Tl3SbO6 features an ML-estimated forbidden gap of 2.26 electronvolts.

Rb2Ce(AsO4)2 (P21/c) features an ML-estimated forbidden gap of 0.35 electronvolts.